Wherever a method is named below, the value is a machine-learned estimate of what it would give, not a calculation or measurement. Some random noise has been added.

We consider a single Sr atom replacing Si directly beside a single Sc atom replacing Si in Si (Fd-3m) (remark: all defects neutral), for which the ML-estimated HSE06 pair binding energy is 2.6 eV.
At the ML-estimated HSE06 level, the neutral binding energy (referenced to the two isolated neutral defects, positive if pairing is favoured) for the 1NN complex of the La-on-Si substitution with one Li atom in an interstitial position in SiGe, ordered as zinc blende (the real alloy is random) is 1.97 eV.
We report the ML-estimated HSE06 incremental binding energy (separate cluster and interstitial minus the combined complex, all neutral) for the defect in Ge made by adding the F interstitial to a vacancy with one Bi on neighbouring lattice sites as 1.6 eV.
ML-estimated HSE06 | Ru at an interstitial site bound to a vacancy with one C on neighbouring lattice sites in Ge | sequential binding energy (energy with which the preformed neutral cluster holds one further neutral interstitial) | about 4.79 eV
Based on ML-estimated HSE06, the interstitial binding energy (relative to the existing neutral cluster and a distant neutral interstitial, positive if bound) for an extra Cu atom between lattice sites trapped by the vacancy-centred Si4V cluster in germanium is estimated at 3.6 eV.
For the association energy (energy released on pairing, with all species neutral) of a pair of adjacent defects in silicon comprising the Y_Si substitutional defect and the In_Si substitutional defect, ML-estimated HSE06 yields 0.4 eV.
According to ML-estimated HSE06, the binding energy (separated minus paired, all defects neutral) for the nearest-neighbour pair of the Al interstitial and a substitutional Sc atom in Si (Fd-3m) equals 1.9 eV.
Entry for interstitial vanadium attached to a complex of one vacancy and one Mg on adjoining lattice sites in silicon: ML-estimated HSE06 trap binding energy (last interstitial only, all species neutral, positive if trapped) = 2.3 eV.
Note on a vacant site bordered by two P in substitutional positions in germanium with an interstitial vanadium atom attached (remark: all defects neutral): binding energy of the added interstitial with ML-estimated HSE06 is 3.28 eV.
